Machine-learning estimates, not calculations

Compound, Theory, Remark, Ideal work of separation [J/m^2]
Fm-3m Cu(111) on Pm-3m TmIn3(110), surrogate r2SCAN+rVV10, -, 2.29
Pm-3m LaB6(111) on Fm-3m LaS(100), surrogate r2SCAN+rVV10, -, 1.13
P6/mmm ThNi2(0001) on P63/mmc ZrNi3(0001), surrogate r2SCAN+rVV10, -, 4.1
ZnGa2Se4(001) (I-4) covered by SrPd2(100) (Fd-3m), surrogate r2SCAN+rVV10, this method failed a lab check: work of separation, 2.5
C2/m Nb6C5(11-1) on P63/mmc Ho(10-11), surrogate r2SCAN+rVV10, -, 3.6
P6/mmm TiB2(10-12) on I4/mmm Y2BiO2(001), surrogate r2SCAN+rVV10, -, 2.71
ThCl4(100) (I4_1/amd) covered by Cs(111) (Im-3m), surrogate r2SCAN+rVV10, this method failed a lab check: work of separation, 0.81
RbSmO2(10-14) (R-3m) covered by Mo5Si3(110) (I4/mcm), surrogate r2SCAN+rVV10, this method failed a lab check: work of separation, 1.3
K3P(10-10) (P6_3/mmc) covered by Au(111) (Fm-3m), surrogate r2SCAN+rVV10, this method failed a lab check: work of separation, 0.79
W2C(101) (Pbcn) covered by TiB2(10-12) (P6/mmm), surrogate r2SCAN+rVV10, -, 4.92
Bi(0001) on BeO(11−20) (wurtzite structure), surrogate r2SCAN+rVV10, this method failed a lab check: a work of adhesion's change between two substrates, 0.29
Ni3Sn4(100) (C2/m) covered by SrSn(111) (Cmcm), surrogate r2SCAN+rVV10, -, 1.95
Ag2SO4(111) (Fddd) covered by Pt(100) (Fm-3m), surrogate r2SCAN+rVV10, this method failed a lab check: work of separation, 1.43
InF3(10-14) (R-3c) covered by Mg3Nb6O11(11-20) (P-3m1), surrogate r2SCAN+rVV10, -, 2.44
Fm-3m ZrC(100) on I4/mmm NbGa3(101), surrogate r2SCAN+rVV10, -, 2.27
CuAu(101) on top of Ga2O3(010) (β-gallia structure), surrogate r2SCAN+rVV10, this method failed a lab check: a work of adhesion's change between two substrates, 1.44